Surrogate-model predictions for possibly hypothetical materials (not calculations)

Sc5Tb11O24 (space group P1) by ML-hybrid DFT (HSE06) (remark: 4f levels left out) → predicted Eg 5.68 eV
Cu3Li4 (space group P6/mmm) by ML-DFT (r2SCAN) → Drude plasma frequency 6.20 eV
LiB(OH)4 (lithium metaborate dihydrate) (space group Pbca), Li and B on each other's sites, charge: 0 by ML-DFT (r2SCAN) → swap energy ΔE_swap for two nearby atoms 2.05 eV
Co4ThLa (space group F-43m) by ML-r2SCAN+rVV10 → ΔEf 0.05 eV/atom